copper zinc germanium sulfide(120) in #31; ML-r2SCAN+rVV10; ionisation energy: 5.16 eV
cubic Pt(111)/orthorhombic Zr3AlN(010) interface, lattice match 3; ML-r2SCAN+rVV10 (remark: this method failed a lab check); work of separation W_sep: 5.89 J/m2
Rb2KAsF6 in #36, potassium-on-fluorine antisite (K_F); ML-DD-RSH-CAM (remark: further charges may be stable); (+/0) thermodynamic transition level above the valence band edge: 4.99 eV
Ni2NaAlS4 in I-42m, Ni on Na's site; ML-r2SCAN with HSE06 band edges (remark: further charges may be stable); (0/-) thermodynamic transition level above the valence band edge: 2.12 eV
Li2V3Se4 in P-3m1, Li migration by the interstitial mechanism, charge: 2, path: the easiest; ML-HSE06 on a learned potential's paths; migration energy: 0.41 eV
CrPt2Cu(10-17) in #166; ML-RPBE; adsorption energy of atomic hydrogen at the GGA-RPBE level: -0.38 eV
PdHf14ZrO32 in #1, at 300 K; ML-r²SCAN; κ_lat without phonon-isotope scattering: 5.8 W m-1 K-1
Os3Mo on amorphous HfO2; ML-r²SCAN (remark: a learned potential made the glass); unrelaxed W_sep: 2.53 J/m2
RbTl5Br6 in C2/m; ML-r2SCAN+rVV10; effective hole mass: 0.72 m0
MgBeF4(112) in #63; ML-r2SCAN+rVV10; ionisation energy: 9.45 eV
In0.25Al0.5625Ga0.1875As0.0625P0.9375/AlAs heterojunction, strained to GaAs (001); ML-HSE06+SOC (remark: this method failed a lab check); conduction band discontinuity ΔE_c (positive if higher in AlAs): 0.10 eV
AgSrBiMoO6(30-4) in #4; ML-r²SCAN; ionisation energy: 5.55 eV
amorphous Si78La22 oxide; an ML model of a learned potential; density: 3.13 g cm⁻³
Zn0.375Cd0.625Se/In0.75Ga0.25As heterojunction, strained to In0.75Al0.25As (110); ML-HSE06+SOC (remark: this method failed a lab check); valence band discontinuity ΔE_v (positive if higher in Zn0.375Cd0.625Se): -0.86 eV
Ti2FeGe2(010) in #12; ML-r²SCAN; electron work function: 4.53 eV
melt-quenched amorphous SiCaOxNy (Si:Ca = 59:41, O:N = 41:59); ML-r2SCAN with HSE06's shift (remark: a learned potential made the glass; this method failed a lab check); estimated Tauc optical gap: 4.63 eV